Approximate values from a learned model for known or invented materials (not calculations)

crystal; symmetry; system; method; remark; result
HgS2Zn; I-42d; temperature: 300; ML-r²SCAN+rVV10; -; mean κ_lat at 300 K with no phonon–isotope scattering (r2SCAN phonon BTE) 1.12 W/mK
Cl6RbTa; R-3; (11-20) face; an ML model of the study of adsorption in HSE06+D4 (starting from r²SCAN+rVV10's structures); -; CO adsorption energy (HSE06+D4) -0.21 eV
cobalt/silicon(111) Schottky junction, with segregated As; -; -; ML-r²SCAN; -; interface energy E_int 0.43 J/m^2
N2P2TiZr3; R-3m; (10-11) face; ML-r²SCAN; -; r²SCAN adsorption energy of H -1.09 eV
Ba3S7Zr2; P21/m; Nb dopant on a Zr site; ML-HSE06; further charges may be stable; (+/0) defect level above the top of the valence band 1.28 eV
LuH2Cl; R-3m; -; ML-r²SCAN+rVV10; -; estimated bandgap energy 1.68 eV
BaCu(PO4)F; P212121; (011) surface, from the bulk band edges; ML-HSE06; -; E_vac − E_VBM 6.51 eV
amorphous Ge–Te–Se (18 at.% Ge, 48 at.% Te and 34 at.% Se); -; -; ML-r²SCAN+rVV10; a learned potential made the glass; ΔE_form -0.02 eV/atom